# Predictions of a model fitted to DFT

When RaCo$_{2}$V$_{2}$O$_{8}$ (I4$_{1}$/acd) is calculated with ML-r2SCAN+U, the energy separation to the next valence band of the same spin is 0.000 eV. We ran ML-r2SCAN+rVV10 on Fr$_{2}$SrAg$_{2}$Os$_{2}$Br$_{14}$ (Cmc2$_{1}$) and found that its energy separation to the next valence band of the same spin is 0.017 eV. When Na$_{2}$NiW$_{2}$O$_{8}$ (P$\bar{1}$) is calculated with ML-r2SCAN+U, the energy separation to the next valence band of the same spin is 0.096 eV. We ran ML-r2SCAN+U on BaSrFeCl$_{7}$ (P2$_{1}$/c) and found that its energy separation to the next valence band of the same spin is 0.000 eV. When FeNCl$_{8}$ (Pbcm) is calculated with ML-r2SCAN+U+rVV10, the energy separation to the next valence band of the same spin is 0.004 eV. When AgLiMnSe$_{2}$ (P1) is calculated with ML-r2SCAN, the energy separation to the next valence band of the same spin is 0.089 eV. When CrFeO$_{5}$ (Pnma) is calculated with ML-r2SCAN+U, the energy separation to the next valence band of the same spin is 0.003 eV. We ran ML-r2SCAN on Cu$_{2}$O(MoO$_{4}$) (C2/c) and found that its energy separation to the next valence band of the same spin is 0.009 eV. When K$_{3}$FrNp$_{2}$Te$_{6}$ (C2/m) is calculated with ML-r2SCAN+rVV10, the energy separation to the next valence band of the same spin is 0.009 eV. When MnRh$_{2}$F$_{6}$ (Cm) is calculated with ML-r2SCAN+U, the energy separation to the next valence band of the same spin is 0.131 eV. We ran ML-r2SCAN on MgMnCr$_{4}$Se$_{8}$ (F$\bar{4}$3m) and found that its energy separation to the next valence band of the same spin is 0.000 eV. When Np$_{2}$O$_{3}$Cl$_{4}$ (P$\bar{1}$) is calculated with ML-r2SCAN+rVV10, the energy separation to the next valence band of the same spin is 0.024 eV. When ReH$_{34}$C$_{13}$N$_{4}$F$_{8}$ (P$\bar{1}$) is calculated with ML-r2SCAN+rVV10, the energy separation to the next valence band of the same spin is 0.172 eV. When Mg$_{14}$ZnCoTe$_{16}$ (P4/mmm) is calculated with ML-r2SCAN+U, the energy separation to the next valence band of the same spin is 0.027 eV. We ran ML-r2SCAN+U on FeTiVO$_{6}$ (P4$_{2}$nm) and found that its energy separation to the next valence band of the same spin is 0.083 eV. When Cs2Mo2O7 (Cc) is calculated with ML-r2SCAN+U, the energy separation to the next valence band of the same spin is 0.004 eV. When Co$_{2}$Te$_{3}$O$_{8}$ (Cmc2$_{1}$) is calculated with ML-r2SCAN, the energy separation to the next valence band of the same spin is 0.004 eV. When Ce2SCl2Br2 (R-3m) is calculated with ML-r2SCAN+rVV10, the energy separation to the next valence band of the same spin is 0.003 eV. We ran ML-r2SCAN on TlYMo$_{2}$O$_{8}$ (P$\bar{3}$m1) and found that its energy separation to the next valence band of the same spin is 0.051 eV. When Mg$_{36}$VFe$_{2}$O$_{40}$ (P4/mmm) is calculated with ML-r2SCAN+U, the energy separation to the next valence band of the same spin is 0.030 eV. When perovskite NaVF$_{3}$ is calculated with ML-r2SCAN+U, the energy separation to the next valence band of the same spin is 0.000 eV. We ran ML-r2SCAN+U on Zr$_{4}$UO$_{10}$ (R$\bar{3}$m) and found that its energy separation to the next valence band of the same spin is 0.172 eV. We ran ML-r2SCAN+U+rVV10 on Fr$_{2}$VBr$_{6}$ (I4/mmm) and found that its energy separation to the next valence band of the same spin is 0.034 eV. When Fe2Ti3P6O24Po (P1) is calculated with ML-r2SCAN+U, the energy separation to the next valence band of the same spin is 0.427 eV. We ran ML-r2SCAN+U on Ca$_{6}$CoMo$_{2}$O$_{12}$ (C2/m) and found that its energy separation to the next valence band of the same spin is 0.131 eV. We ran ML-r2SCAN+U on Na$_{2}$Co$_{2}$MnO$_{6}$ (C2/m) and found that its energy separation to the next valence band of the same spin is 0.047 eV. We ran ML-r2SCAN+rVV10 on Cs2CoSe2 (Ibam) and found that its energy separation to the next valence band of the same spin is 0.005 eV. We ran ML-r2SCAN+U on NiInGaO$_{4}$ (Imma) and found that its energy separation to the next valence band of the same spin is 0.085 eV. When Ca$_{2}$Sb$_{3}$RuO$_{12}$ (C2/c) is calculated with ML-r2SCAN, the energy separation to the next valence band of the same spin is 0.017 eV. When K$_{2}$NaMoF$_{6}$ (R$\bar{3}$m) is calculated with ML-r2SCAN+U, the energy separation to the next valence band of the same spin is 0.007 eV. We ran ML-r2SCAN+U on Li$_{5}$Zn$_{2}$MnO$_{8}$ (P1) and found that its energy separation to the next valence band of the same spin is 0.042 eV. When RbNiInF$_{6}$ (Imma) is calculated with ML-r2SCAN+U, the energy separation to the next valence band of the same spin is 0.132 eV.